Estimated by a model fitted to DFT

At the ML-estimated r²SCAN+rVV10 level, cubic LaH2 (110) on orthorhombic SrSn (010) shows a work of separation (WoS) of 0.7 J m⁻². At the ML-estimated r²SCAN+rVV10 level, face-centered cubic Al (110) on tetragonal Y2BiO2 (001) shows a work of separation (WoS) of 2.02 J m⁻². At the ML-estimated r²SCAN+rVV10 level, a film of Be (0001) on Mg-ended MgB2 (0001) (remark: this method has passed no lab check, and failed one on pairs that react) shows an interfacial cleavage energy of 2.41 J m⁻². At the ML-estimated r²SCAN+rVV10 level, cubic Ge (100) on hexagonal MoS2 (0001) shows a work of separation (WoS) of 0.45 J m⁻². According to ML-estimated r²SCAN+rVV10, cubic ScPd3 (100) on NaCl-type GdSb (100) has a work of separation (WoS) of 2.66 J m⁻². At the ML-estimated r²SCAN+rVV10 level, cubic LuMg (110) on rhombohedral NaInSe2 (10-11) (remark: this method failed a lab check: work of separation) shows a work of separation (WoS) of 1.88 J m⁻². At the ML-estimated r²SCAN+rVV10 level, CaF2-type NiSi2 (111) on orthorhombic SrZnO2 (100) (remark: this method failed a lab check: work of separation) shows a work of separation (WoS) of 1.52 J m⁻². According to ML-estimated r²SCAN+rVV10, cubic CoSi2 (111) on trigonal CaMg2Bi2 (0001) (remark: this method failed a lab check: work of separation) has a work of separation (WoS) of 1.25 J m⁻². At the ML-estimated r²SCAN+rVV10 level, cubic Co2MnSi (111) on face-centered cubic Al (100) shows a work of separation (WoS) of 4.2 J m⁻². At the ML-estimated r²SCAN+rVV10 level, cubic CaTe (100) on tetragonal HgCdTe2 (112) [zincblende (110)] shows a work of separation (WoS) of 0.25 J m⁻². According to ML-estimated r²SCAN+rVV10, cubic CdS (110) on defect chalcopyrite ZnIn2Te4 (001) has a work of separation (WoS) of 0.48 J m⁻². At the ML-estimated r²SCAN+rVV10 level, cubic Laves phase LuIr2 (110) on cubic Nb3Al2C (110) shows a work of separation (WoS) of 5.18 J m⁻².